Neural-network predictions for real and hypothetical materials:

Q: What does ML-HSE06 hybrid DFT give for a vacancy on the tantalum sublattice in Ta2O5 (tantalum pentoxide) (space group P2_12_12_1, no. 19) (remark: further charges may be stable)?
A: The transition level ε(+/0) measured down from the CBM is 3.8 eV.

Q: What does ML-HSE06 hybrid DFT give for Eu on Zn's site in CdZn7Se8 (space group F-43m) (remark: further charges may be stable)?
A: The transition level ε(+/0) measured down from the CBM is 1.6 eV.

Q: What does ML-DD-RSH-CAM give for a vacancy on the oxygen sublattice in Sr3BO3As (space group P6_3/mmc, no. 194) (remark: further charges may be stable)?
A: The transition level ε(+/0) measured down from the CBM is 2.1 eV.

Q: What does ML-DD-RSH-CAM give for Al on Mg's site in BaMg2As2 (space group P-3m1) (remark: further charges may be stable)?
A: The transition level ε(+/0) measured down from the CBM is 0.0 eV.